Compound  Symmetry  System  Functional  Remark  Result
β-AlxIn1−xGaO3 (x = 0.5)/β-(AlxGa1−x)2O3 (x = 0.75) heterojunction grown on β-Al0.25In0.25Ga1.5O3(−201)  -  -  an ML model of a dielectric-dependent hybrid+SOC  this method failed a lab check  electron barrier from the first layer into the second 0.99 eV
tetragonal Th2N2Te(101) on rhombohedral MoS2(0001)  -  -  ML-r²SCAN+rVV10  this method failed a lab check  work of separation 0.52 J/m²
Ba5P2OSe  Cmc21  -  ML-r²SCAN+rVV10  -  predicted band gap 1.04 eV
Sc2Mo3Si4  Pnma  -  ML-r2SCAN  -  predicted band gap 0.00 eV
CaP4  P21/c  -  ML-r2SCAN  -  electronic permittivity 8.4
zinc silicon arsenide  I-42d  -  ML-evGW0  -  predicted band gap 2.01 eV
Ba2LaAsO6  Fm-3m  -  ML-r2SCAN  without LO-TO splitting  top optical phonon 736 cm⁻¹
Pd6Pt3Cu  P21/m  -  ML-r2SCAN  -  plasma frequency 4.07 eV
Zr3Ti3Fe9Co  Pbca  -  ML-r2SCAN  -  energy of formation -0.16 eV per atom
orthorhombic Li2PdO2(001) on tetragonal CdZnTe2(100) [zincblende (110)]  -  -  ML-r²SCAN+rVV10 with HSE06 band edges  -  valence offset (film less substrate) -0.47 eV
(001) Rb2CoVS4 surface  Fddd  -  ML-r2SCAN  -  ionization potential 3.62 eV
AlSiAs  P3m1  at 300 K  ML-r2SCAN  -  isotopically pure lattice thermal conductivity 70 W/(m K)
(011) Nb3CuC surface  Cmcm  -  ML-PBEsol  -  work function 4.00 eV
In2Si2SeS  C2  (11-1) surface, from the bulk band edges  ML-r²SCAN+rVV10  -  ionization potential 5.18 eV
Ti4Ni2N  Fd-3m  -  ML-r2SCAN  -  shear modulus 96 GPa
Sr6Sn5P2Cl8O17  P21/m  O_i  ML-r²SCAN with HSE06 band edges  further charges may be stable  transition level above valence band (+1/0) 0.90 eV
Mg4InSn  P4/mmm  Sn and Mg on each other's sites, charge: 0  ML-r2SCAN  -  energy to exchange two nearby atoms 1.65 eV
In0.625Ga0.375As/Al0.0625Ga0.9375As0.8125P0.1875 on In0.125Al0.875As(001)  -  -  ML-HSE06+SOC  this method failed a lab check  hole barrier from the first layer into the second 0.20 eV
amorphous SiO2/HfO2 stack with a layer of yttrium oxide at a cation areal density of 10.9×10¹⁴ cm⁻²  -  -  ML-r2SCAN  a learned potential made the glass; this method failed a lab check; the HfO2 is largely crystalline  threshold shift -0.389 V
1L PtTe2/In(101) interface  -  -  ML-r²SCAN+rVV10 with HSE06 band edges  this method failed a lab check  electron barrier 0.60 eV
TiNi/diamond(110)  -  -  ML-r2SCAN  -  interface energy 2.79 J/m²
1L BiOCl/HfTe2 interface  -  -  ML-r²SCAN+rVV10  -  unrelaxed work of separation 0.20 J/m²
(010) SrCuF4 surface  Cmc21  from the bulk band edges  ML-HSE06  -  ionization potential 8.16 eV
ordered Mg0.5Cd0.5Te  P-4m2  V_Mg migration, ion charge: 2, path: the easiest  ML-r²SCAN+rVV10 on a learned potential's paths  -  migration barrier 0.84 eV
(100) Sr2SnC3 surface  Pmmm  -  ML-r2SCAN  -  work function 2.92 eV
Cl-doped Al at 400 K  -  -  ML-r2SCAN  -  free energy of segregation to grain boundaries -1.40 eV
bcc Mo(110) deposited on monoclinic Mg3P2O8(011)  -  -  ML-r²SCAN+rVV10 with HSE06 band edges  this method failed a lab check  electron barrier 2.63 eV
CuV4Te8  F-43m  -  ML-r2SCAN  -  plasma frequency 1.70 eV
Sn9As2Se7  R3m  -  ML-r²SCAN+rVV10  -  bulk modulus 39.9 GPa
amorphous SiO2/HfO2 stack with an oxide layer whose cations are 50% holmium and 50% zirconium  -  -  ML-r2SCAN  a learned potential made the glass; this method failed a lab check; the HfO2 is largely crystalline  threshold shift -0.209 V
RuSb/Cd2SeTe(001)  -  -  ML-r²SCAN with HSE06 band edges  this method failed a lab check  electron barrier 0.19 eV
C4H6SN3  I-42d  V_N  ML-DD-RSH-CAM  further charges may be stable  transition level above valence band (0/-1) 4.71 eV